NaHf2Ir3 (P4/mmm) by ML-DFT (r2SCAN) => imaginary part of the interband dielectric function at 1.25 eV 30
TaAl$_{6}$Fe$_{7}$Rh$_{4}$ (P4/mmm, no. 123) by ML-DFT (r2SCAN) => imaginary part of the interband dielectric function at 1.25 eV 32
PdPt2InSn (P4/nmm) by ML-DFT (r2SCAN) => imaginary part of the interband dielectric function at 1.25 eV 23
Mg$_{3}$Zn$_{2}$Ir$_{4}$O$_{3}$ (Pmn2$_{1}$, no. 31) by ML-DFT (r2SCAN) => imaginary part of the interband dielectric function at 1.25 eV 16
TaRhCuGa (F$\bar{4}$3m, no. 216) by ML-DFT (r2SCAN) => imaginary part of the interband dielectric function at 1.25 eV 31
Ca6Al2N (Fm-3m) by ML-DFT (r2SCAN) => imaginary part of the interband dielectric function at 1.25 eV 5.7
TiZrRh2 (P4/mmm) by ML-DFT (r2SCAN) => imaginary part of the interband dielectric function at 1.25 eV 31
SrCuSnGa (R3m, no. 160) by ML-DFT (r2SCAN) => imaginary part of the interband dielectric function at 1.25 eV 15
Ba$_{2}$Pt$_{6}$PdSi (P$\bar{3}$m1, no. 164) by ML-DFT (r2SCAN) => imaginary part of the interband dielectric function at 1.25 eV 24
Mn$_{8}$Co$_{7}$Ni$_{16}$As (P3m1, no. 156) by ML-DFT (r2SCAN) => imaginary part of the interband dielectric function at 1.25 eV 26
Sr$_{5}$Mg$_{2}$Al$_{6}$Pd$_{2}$ (Cmcm, no. 63) by ML-DFT (r2SCAN) => imaginary part of the interband dielectric function at 1.25 eV 27
SrPt$_{3}$Ag$_{2}$ (P6/mmm, no. 191) by ML-DFT (r2SCAN) => imaginary part of the interband dielectric function at 1.25 eV 30
Ca$_{6}$Si$_{3}$Ge$_{3}$Pd$_{7}$ (Imm2, no. 44) by ML-DFT (r2SCAN) => imaginary part of the interband dielectric function at 1.25 eV 18
Na$_{8}$Ce$_{7}$Bi$_{10}$ (Cmmm, no. 65) by ML-DFT (r2SCAN) => imaginary part of the interband dielectric function at 1.25 eV 7
Ir2Pd3Au3 (Cmce) by ML-DFT (r2SCAN) => imaginary part of the interband dielectric function at 1.25 eV 47
LaRhSi (P4/nmm, no. 129) by ML-DFT (r2SCAN) => imaginary part of the interband dielectric function at 1.25 eV 25
TaNb3SnSe2O6 (P4/mmm) by ML-r²SCAN+rVV10 => imaginary part of the interband dielectric function at 1.25 eV 4.4
Hf$_{2}$Cu$_{4}$NiRu$_{2}$Pt$_{2}$Rh (Cm, no. 8) by ML-DFT (r2SCAN) => imaginary part of the interband dielectric function at 1.25 eV 41
CrCo2PtAl (P4/mmm) by ML-DFT (r2SCAN) => imaginary part of the interband dielectric function at 1.25 eV 30
Mg3AlGa2 (Cmmm) by ML-DFT (r2SCAN) => imaginary part of the interband dielectric function at 1.25 eV 15
intermetallic La2PtAgAl6 (P4mm, tetragonal) by ML-DFT (r2SCAN) => imaginary part of the interband dielectric function at 1.25 eV 30
LaPPb (P$\bar{6}$2m, no. 189) by ML-DFT (r2SCAN) => imaginary part of the interband dielectric function at 1.25 eV 19
MgHf3Ir2 (P4/mmm) by ML-DFT (r2SCAN) => imaginary part of the interband dielectric function at 1.25 eV 29
ScMn (P$\bar{3}$, no. 147) by ML-DFT (r2SCAN) => imaginary part of the interband dielectric function at 1.25 eV 28
CrZn$_{4}$Cu (P4/mmm, no. 123) by ML-DFT (r2SCAN) => imaginary part of the interband dielectric function at 1.25 eV 31
YScMn$_{2}$Si$_{2}$ (P4mm, no. 99) by ML-DFT (r2SCAN) => imaginary part of the interband dielectric function at 1.25 eV 23
MnMo$_{5}$ (P6/mmm, no. 191) by ML-DFT (r2SCAN) => imaginary part of the interband dielectric function at 1.25 eV 47
HfTh$_{3}$Bi$_{4}$ (Pmmn, no. 59) by ML-r²SCAN+rVV10 => imaginary part of the interband dielectric function at 1.25 eV 18
Sc$_{2}$Zn$_{3}$Ga$_{4}$ (Cmce, no. 64) by ML-DFT (r2SCAN) => imaginary part of the interband dielectric function at 1.25 eV 36
Mg$_{3}$In$_{4}$Ga$_{2}$Sn$_{3}$ (Ima2, no. 46) by ML-DFT (r2SCAN) => imaginary part of the interband dielectric function at 1.25 eV 61
NiHf$_{3}$S$_{6}$ (I4$_{1}$/amd, no. 141) by ML-DFT (r2SCAN) => imaginary part of the interband dielectric function at 1.25 eV 8
YSc4Rh2 (P21/m) by ML-DFT (r2SCAN) => imaginary part of the interband dielectric function at 1.25 eV 25